Machine-learning estimates for real and hypothetical materials.

orthorhombic Mg2PdZn6 in Pmn2_1
functional: ML-r2SCAN
ωp: 5.7 eV

Y4InSi in Fm-3m
functional: ML-r2SCAN
ωp: 2.1 eV

tetragonal LaAu2Zn2 in I4/mmm
functional: ML-r2SCAN
ωp: 5.6 eV

orthorhombic RuGe2 in Cmcm
functional: ML-r2SCAN
ωp: 2.1 eV

tetragonal SrPdIn2Cr in I4mm
functional: ML-r2SCAN
ωp: 4.1 eV

hexagonal V4GaSnN2 in P-6m2
functional: ML-r2SCAN
ωp: 3.0 eV

monoclinic Ga2GeBiIr2Ru2 in P2
functional: ML-r2SCAN
ωp: 4.1 eV

Zr3S2 in P-3m1
functional: ML-r2SCAN
ωp: 3.2 eV

hexagonal Ba2Zn2GeSi in P-6m2
functional: ML-r2SCAN
ωp: 1.8 eV

tetragonal V3Ga2Ni6Pt20 in I4/mmm
functional: ML-r2SCAN
ωp: 3.2 eV

Ni3RhSe6 in R3
functional: ML-r2SCAN+D4, from the Fermi surface
average plasma frequency: 2.1 eV

orthorhombic Ba2Ag5Al5 in Amm2
functional: ML-r2SCAN
ωp: 2.7 eV